{"compound": "Ag₈InGa₂(1 0 0)", "space_group": "C2/m, no. 12", "method": "ML-DFT (r2SCAN)", "work function [eV]": 4.3}
{"compound": "ZrReSn2", "space_group": "Immm", "system": "(101) surface", "method": "ML-DFT (r2SCAN)", "work function [eV]": 4.2}